According to an ML model of a dielectric-dependent hybrid + SOC, the La0.5Bi0.5InO3/LaIn0.5Lu0.5O3 interface, (001) orientation, at the in-plane lattice constant of KTa0.75Nb0.25O3 (remark: this method failed a lab check) has a hole barrier from the first layer into the second of 0.45 eV.
According to an ML model of a dielectric-dependent hybrid + SOC, the K0.5Ag0.5NbO3/SrHf0.5Sn0.5O3 interface, (001) orientation, at the in-plane lattice constant of K0.5Ag0.5NbO3 (remark: this method failed a lab check) has a hole barrier from the first layer into the second of 0.99 eV.